- Hg0.0625Zn0.9375S0.1875Te0.8125/In0.75Al0.25As0.4375P0.5625 on a (110) Ge substrate: ML-HSE06 + spin-orbit coupling (remark: this method failed a lab check) hole barrier from the first layer into the second 0.33 eV
- CoPS (Pca2_1), T/K = 300: ML-r²SCAN+rVV10 isotopically pure lattice thermal conductivity 46 W/(m K)
- Bi6Ti3TeO18 (P1), nitrogen at the oxygen position: ML-DD-RSH-CAM (remark: further charges may be stable) transition level above valence band (0/-1) 2.19 eV
- amorphous SiO2/HfO2 with an oxide layer of 75% Ra and 25% Ba: ML-r2SCAN meta-GGA (remark: a learned potential made the glass; this method failed a lab check; the HfO2 is largely crystalline) threshold shift -1.224 V
- 3C-SiC with an a-SiO0.44N1.04 overlayer: ML-r²SCAN with hybrid band edges (remark: a learned potential made the glass; this method failed a lab check) electron barrier 2.93 eV
- ordered Mg0.5Cd0.5Te (R3m), silver at an interstitial site, in the growth environment that most promotes this defect: ML-r²SCAN+rVV10 with HSE06 band edges (remark: further charges may be stable) formation energy with Fermi level in mid gap 0.86 eV
- scandium rhodium oxide (Sc4Rh2O9) (P6_322): ML-r2SCAN meta-GGA mean lattice thermal conductivity with one isotope of each element at 300 K by the Boltzmann equation in r2SCAN 11.3 W/(m K)
- Ta2OIn9 (R-3m): ML-r2SCAN meta-GGA predicted band gap 0.00 eV